Estimates from a network trained on simulations for possibly hypothetical materials.

According to ML-r2SCAN+rVV10, V_N^{0} in Sc2WC2N (P-3m1) (μ_N at the N-rich limit) has a formation energy of 2.82 eV.